Estimated by a model fitted to DFT

Q: What does ML-predicted HSE06 give for the interstitial Br atom carrying total charge +3 in HfO2 (polar orthorhombic)?
A: The energy barrier for diffusion (excluding formation) is 1.7 eV.

Task: estimate the estimated HSE06 result for a complex of Al at a Zr site and P substituting for Hf in HfZrO4 (Pc) (an ordered alloy).
Answer: binding energy when E_F lies at the host's own trapped hole's level 0.61 eV

Task: estimate the ML-predicted r2SCAN result for vacancy-assisted La on Zn sites (with V_Zn) [-1] in wurtzite ZnO.
Answer: diffusion barrier 1.77 eV

Q: What does ML-predicted r2SCAN give for the interstitial Pt atom in the 0 charge state in BeO (P63mc) (wurtzite)?
A: The activation energy for migration is 1.04 eV.

Task: estimate the ML-predicted HSE06 result for a complex of substitutional F on the O sublattice and Se in place of one O atom in alpha-Al2O3 (R-3c).
Answer: binding energy (positive if they attract) (F_O(+1) + Se_O(+2) → F_O–Se_O(+3)) -0.4 eV

Task: estimate the ML-HSE06 result for Mn on the Al sublattice as a nearest neighbour of the Si-on-Al substitution in wurtzite AlN.
Answer: stabilization energy of the pair in Mn_Al(0) + Si_Al(+1) → Mn_Al–Si_Al(+1) 0.13 eV

Q: What does ML-r2SCAN give for In_i with charge +1 in zinc-blende ZnTe?
A: The rate-limiting migration barrier is 1.05 eV.

Q: What does surrogate r2SCAN give for Mo migration by the interstitial mechanism in C (Fd-3m) (diamond-cubic, charge +1)?
A: The kinetic barrier to long-range diffusion is 3.31 eV.

Task: estimate the surrogate HSE06 result for a complex of a Sc_Si substitution and interstitial N in 4H-SiC.
Answer: neutral binding energy 1.69 eV

Task: estimate the ML-HSE06 result for substitutional Mo on the Ga sublattice next to a Ga vacancy in wurtzite GaN (remark: shallow levels aren't counted).
Answer: E(-1/-2) − E_VBM 2.69 eV

Q: What does ML-predicted hybrid DFT (HSE06) give for vanadium at a substitutional site adjacent to the Cu interstitial in silicon-I (remark: shallow levels aren't counted)?
A: The (2+/+) charge transition level above the VBM is 0.15 eV.

Task: estimate the estimated HSE06 result for a F_i interstitial beside an Al atom occupying an In site in CuAu-I ordered InGaAs2 (P-4m2) (an ordered alloy).
Answer: binding energy with pair and constituents neutral 0.25 eV